{"compound": "Zr3Mn8Zn", "space_group": "P1", "method": "ML-DFT (r2SCAN)", "maximum plasma energy ħω_p [eV]": 1.4}